Estimates for ideal, clean interfaces

Formula	Method	Remark	Work of separation [J/m²]
La(001) on SiO2(101) (α-cristobalite structure)	ML-estimated r²SCAN+rVV10	this method failed a lab check: a work of adhesion's change between two substrates	0.26
Pm-3m CsAu(100) on Pnma YCuS2(100)	ML-estimated r²SCAN+rVV10	-	0.87
Fm-3m Pt(100)/Pm-3m YZn(110) interface	ML-estimated r²SCAN+rVV10	-	4.88
Fddd TiGe2(111)/I4/mmm NbPd3(001) interface	ML-estimated r²SCAN+rVV10	-	3.47
Cmcm Sr3Sn2O7(100)/Ibam SiSe2(010) interface	ML-estimated r²SCAN+rVV10	-	0.28
Cmcm HfTe5(010)/Fddd RuAl2(001) interface	ML-estimated r²SCAN+rVV10	this method failed a lab check: work of separation	0.91
Im-3m W(110)/Pm-3m ErMg(100) interface	ML-estimated r²SCAN+rVV10	-	3.26
Fd-3m LuRh2(110)/P6/mmm SrPd5(10-10) interface	ML-estimated r²SCAN+rVV10	-	3.77
Fm-3m Pt(100)/P6/mmm SrPd5(0001) interface	ML-estimated r²SCAN+rVV10	-	3.93
Fd-3m YRh2(100)/Im-3m W(111) interface	ML-estimated r²SCAN+rVV10	-	4.63
P21/c MoO2(010)/Fddd TiGe2(010) interface	ML-estimated r²SCAN+rVV10	-	2.02
Fd-3m Bi2Ru2O7(111) on Cmcm FeAl6(001)	ML-estimated r²SCAN+rVV10	-	3.7
Pm-3m NbRh3(100)/Imma Zn2SnO4(001) [spinel (100)] interface	ML-estimated r²SCAN+rVV10	this method failed a lab check: work of separation	2.75
F-43m BP(111)B/P21/m V2O5(001) interface	ML-estimated r²SCAN+rVV10	-	1.43
Pm-3m NdCd(110) on Fd-3m NdPt2(100)	ML-estimated r²SCAN+rVV10	-	2.68
Pm-3n V3Ge(111)/P-6m2 WC(11-20) interface	ML-estimated r²SCAN+rVV10	-	5.09
I-42d ZnSnAs2(110) on Fm-3m Mg2Sn(110)	ML-estimated r²SCAN+rVV10	-	1.09
Im-3m Nb(110)/Fm-3m Pd(111) interface	ML-estimated r²SCAN+rVV10	-	5.05
P-4m2 InGaSb2(001) [zincblende (100)]/P3121 Te(10-10) interface	ML-estimated r²SCAN+rVV10	-	0.42
Sr(111) on Si-ended La2SiO5(010) (X1 oxyorthosilicate structure)	ML-estimated r²SCAN+rVV10	this method failed a lab check: a work of adhesion's change between two substrates	0.79
P63/mcm Zr5Si3(10-10)/Fm-3m Na2O(110) interface	ML-estimated r²SCAN+rVV10	this method failed a lab check: work of separation	2.19
Fd-3m LaNi2(110)/Cmcm TiSi2(021) interface	ML-estimated r²SCAN+rVV10	-	3.39
R-3m RbTbS2(10-14)/P-3m1 CaI2(0001) interface	ML-estimated r²SCAN+rVV10	-	0.21
Fd-3m NdMg2(110)/I4/m Nb5Te4(100) interface	ML-estimated r²SCAN+rVV10	-	1.18
I-4 Ni3P(100)/P63/mmc Sm(0001) interface	ML-estimated r²SCAN+rVV10	-	3.61
P63/mmc C(0001) on Pmn21 Ag3PS4(010)	ML-estimated r²SCAN+rVV10	this method failed a lab check: work of separation	0.26
Pm-3n Cr3Si(100)/Fm-3m K2S(111) interface	ML-estimated r²SCAN+rVV10	this method failed a lab check: work of separation	0.88
Pnma GeSe(001)/Fm-3m Na2O(110) interface	ML-estimated r²SCAN+rVV10	-	1.01
Fm-3m TaC(100) on Fm-3m Co2MnGa(100)	ML-estimated r²SCAN+rVV10	-	3.34
Pnma Ca2GeO4(100) on P21 Te2O5(001)	ML-estimated r²SCAN+rVV10	-	1.22
Cmcm ZrGe2(021)/I4/mmm TaNi2(110) interface	ML-estimated r²SCAN+rVV10	-	3.2
P63/mmc PtSn(10-10)/Pnma PtSi(101) interface	ML-estimated r²SCAN+rVV10	-	1.83